These calculated values have been blurred a little, so none is exact

compound; space group; system; method; remark; result
beta-Si3N4; P63/m; substitutional B on the Si site directly beside substitutional P on the Si site; approximate HSE06; -; stabilization energy of the pair in B_Si(-1) + P_Si(-1) → B_Si–P_Si(-2) -0.25 eV
hexagonal La2O3; P-3m1; Ge_La-H_i pair; approximate HSE06; the host may rearrange around Ge_La–H_i(-2); binding energy (attraction positive) for Ge_La(-1) + H_i(-1) → Ge_La–H_i(-2) 0.13 eV
α-Al2O3; -; Zn on Al's site next to interstitial Cu; approximate HSE06; Zn_Al–Cu_i can rearrange into a lower defect; E_B (neutral) 7.4 eV
2H-MoS2; -; single C atom replacing S with a vacancy on the Mo sublattice as its nearest neighbour; approximate HSE06; C_S–v_Mo can rearrange into a lower defect; pair binding energy at total charge 0 2.86 eV
Hf0.5Zr0.5O2 in hafnia's polar orthorhombic form, with Hf and Zr in alternate (001) planes; -; Al replacing a Zr atom paired with F substituting for O; approximate HSE06; -; binding energy (positive if they attract) (Al_Zr(-1) + F_O(0) → Al_Zr–F_O(-1)) 0.15 eV
rutile SnO2; -; V_O defect and the Sb_Sn substitutional defect on neighbouring sites; approximate HSE06; -; complex binding energy, Sb_Sn(+1) + v_O(+2) → Sb_Sn–v_O(+3) -0.84 eV
monoclinic HfO2; -; Sr on the Hf sublattice next to C substituting for O; approximate HSE06; the host may rearrange around Sr_Hf(0); binding energy (positive if they attract) (between neutral defects) 5.45 eV
bulk hexagonal BN; -; magnesium on the boron site paired with the boron vacancy; approximate HSE06; "Mg_B–v_B(-1) has rearranged away from the named sites; Mg_B–v_B can rearrange into a lower defect; v_B can rearrange into a lower defect"; energy lowering upon pairing, Mg_B(0) + v_B(-1) → Mg_B–v_B(-1) 3.14 eV
zinc-blende AlAs; -; C on As's site next to Te on As's site; approximate HSE06; -; binding energy in the neutral charge state 2.44 eV
β-Ga2O3; -; complex of a S atom occupying an O site and a H atom at an interstitial site; approximate HSE06; -; binding energy for S_O(+2) + H_i(+1) → S_O–H_i(+3) -0.84 eV
bixbyite Y2O3; -; nearest-neighbour configuration of the F_O substitutional defect and the Hf-on-Y substitution; approximate HSE06; -; fixed-charge binding energy (q = -1) 0.27 eV
InGaZnO4; P2/m; interstitial O beside Hf at an In site, an ordered alloy; approximate HSE06; -; binding energy (positive if they attract) (Hf_In(+1) + O_i(+1) → Hf_In–O_i(+2)) -0.02 eV
zinc-blende SiGe; F-43m; nearest-neighbour configuration of B occupying one Si site and O at an interstitial site, an ordered alloy; approximate HSE06; B_Si(-1) can rearrange into a lower defect; binding energy, neutral complex from neutral partners 0.38 eV
cubic diamond (C); -; Be on the C sublattice in the first coordination shell of P substituting for C; approximate HSE06; -; complex binding energy, Be_C(0) + P_C(+1) → Be_C–P_C(+1) 1.43 eV
zinc-blende InP; -; complex of substitutional Se on the P sublattice and the In vacancy; approximate HSE06; "Se_P–v_In can rearrange into a lower defect; v_In can rearrange into a lower defect"; complex binding energy, Se_P(+1) + v_In(-3) → Se_P–v_In(-2) 1.5 eV
wurtzite GaN; -; nearest-neighbor pair of a Li atom at an interstitial site and a Mg atom occupying a Ga site; approximate HSE06; -; neutral-state association energy 4.1 eV
wurtzite BeO; -; complex of a B atom occupying a Be site and the O vacancy; approximate HSE06; B_Be–v_O can rearrange into a lower defect; binding energy (positive if they attract) (Fermi level at the valence band's top) -1.06 eV
diamond cubic Si; -; Si vacancy beside a B_Si substitution; approximate HSE06; -; fixed-charge binding energy for B_Si(-1) + v_Si(+1) → B_Si–v_Si(0) 0.84 eV
monoclinic ZrO2; -; Nb atom occupying a Zr site beside N substituting for O; approximate HSE06; -; binding energy (positive if they attract) (N_O(-1) + Nb_Zr(+1) → N_O–Nb_Zr(0)) -0.01 eV
4H-SiC; P63mc; Be at a site normally held by Si as a nearest neighbour of P at a site normally held by C; approximate HSE06; -; binding energy for Be_Si(0) + P_C(+1) → Be_Si–P_C(+1) 1.5 eV
alpha-SnO; P4/nmm; In on the Sn sublattice directly beside the O monovacancy; approximate HSE06; -; complex binding energy for total charge +1 0.66 eV
zinc-blende GaAs; F-43m; N on As's site next to S on As's site; approximate HSE06; the host may rearrange around N_As–S_As(-1); charge-conserving binding energy for N_As(0) + S_As(+1) + 2 e⁻ → N_As–S_As(-1) 0.29 eV
zinc-blende GaP; F-43m; Mg_Ga-Te_P complex; approximate HSE06; -; binding energy at E_F = the valence band's top 0.53 eV
hafnon (HfSiO4); -; Ti_Hf substitutional defect in the first coordination shell of F on the O sublattice; approximate HSE06; -; binding energy (positive if they attract) (F_O(+1) + Ti_Hf(-1) → F_O–Ti_Hf(0)) 1.07 eV